Estimates for ideal, clean interfaces

We ran surrogate r²SCAN+rVV10 on Fm-3m Ni(100)/Fm-3m LaTe(100) and found that its ideal work of separation is 2.44 J/m2.
We ran surrogate r²SCAN+rVV10 on Fm-3m Th(100) on C2/m MgV2O6(10-1) (remark: this method failed a lab check: work of separation) and found that its ideal work of separation is 3.63 J/m2.
We ran surrogate r²SCAN+rVV10 on P3_121 IrGe4(0001)/Fm-3m Rh(100) and found that its ideal work of separation is 4.2 J/m2.
We ran surrogate r²SCAN+rVV10 on R-3m NaInSe2(01-12)/P6_3mc CdS(0001)A and found that its ideal work of separation is 1.27 J/m2.
We ran surrogate r²SCAN+rVV10 on P-3m1 ZrTe2(0001)/Fm-3m Pd(110) and found that its ideal work of separation is 1.66 J/m2.
We ran surrogate r²SCAN+rVV10 on Pm-3m ThRh3(110)/I-42d CuGaTe2(110) (remark: this method failed a lab check: work of separation) and found that its ideal work of separation is 2.68 J/m2.
We ran surrogate r²SCAN+rVV10 on Fm-3m ErSb(100) on Cmcm TiSi2(010) and found that its ideal work of separation is 1.86 J/m2.
When Pm-3m NbO(110) on R-3m KTbS2(10-14) is calculated with surrogate r²SCAN+rVV10 (remark: this method failed a lab check: work of separation), the ideal work of separation is 1.43 J/m2.
When Fd-3m HfMo2(110)/P6/mmm TiB2(10-11) is calculated with surrogate r²SCAN+rVV10, the ideal work of separation is 4.49 J/m2.
We ran surrogate r²SCAN+rVV10 on Au(111) on top of anatase-type TiO2(001) (remark: this method failed a lab check: a work of adhesion's change between two substrates) and found that its ideal work of separation is 0.64 J/m2.
We ran surrogate r²SCAN+rVV10 on I4/mcm Hf2Si(101)/I-4 Zr3Te(110) and found that its ideal work of separation is 3.61 J/m2.
We ran surrogate r²SCAN+rVV10 on P-3m1 Ti2O(10-10) on Pm-3m LaPd3(100) and found that its ideal work of separation is 4.64 J/m2.